Neural-network predictions for real and hypothetical materials (not first-principles results):

ML-r2SCAN+U run on triclinic FeLiMn2O6 (P1, No. 1) finished: hole mass = 5.1 m_e